Machine-learned estimates follow: all values approximate what the named method would give, and none is a calculation or measurement. Some random noise has been added.

Result for Ag(111) on Ta-ended ε-TaN-type TaN(0001) with O at an areal density of 5.4 nm^-2 where the two meet (remark: this method has passed no lab check, and failed one on pairs that react), surrogate r2SCAN+rVV10 level, impurity-modified work of separation: 1.3 J/m2.
Density functional theory with surrogate r2SCAN+rVV10 puts the work of separation after relaxation for Bi(0001)/NiGe(011) (MnP structure) with N at an areal density of 4.2 nm^-2 between film and substrate (remark: this method has passed no lab check, and failed one on pairs that react) at 1.32 J/m².
The separation energy per unit area (after relaxation, impurity kept on the side that minimizes the energy) obtained with surrogate r2SCAN for the NiAl(110)/Ta2C(01-12) (anti-CdI2 structure) interface after the addition of 3/4 ML of Mg (remark: not checked against measurements) is 1.53 J/m².
Checked the surrogate r2SCAN relaxed work of separation for Co(0001) on Sn-ended SrSnO3(010) (orthorhombic perovskite structure) with 2/3 ML of Mn where the two meet (remark: not checked against measurements) and got about 3.0 J/m².
System: Sc(0001) bonded to ζ-Fe2N-type W2C(111) with a sheet density of 6.8e14 Zr atoms per cm² in between (remark: this method has passed no lab check, and failed one on pairs that react); functional: surrogate r2SCAN+rVV10; relaxed separation work: 3.30 J/m2.
Entry for an overlayer of Cu(111) on HfSiO4(100) (zircon structure) with a sheet density of 7.7e14 O atoms per cm² at the buried interface (remark: this method failed a lab check: a work of adhesion's change between two substrates): surrogate r2SCAN+rVV10 film-substrate work of separation (including relaxation, with the impurity remaining on the surface where it is more stable) = about 1.53 J/m2.
The table lists the surrogate r2SCAN+rVV10 work of separation after relaxation for Ir(001) on ruthenium diboride-type RuB2(110) with a sheet density of 5.7e14 F atoms per cm² trapped beneath the film (remark: this method has passed no lab check, and failed one on pairs that react) as 1.1 J/m2.
Here the relaxed work of separation (impurity left on the energetically preferred surface) for the Cu(111)-on-Ru-ended caesium chloride-type RuSi(111) interface carrying an amount of B equivalent to 1/3 ML (remark: not checked against measurements) is given by surrogate r2SCAN as 3.0 J/m2.
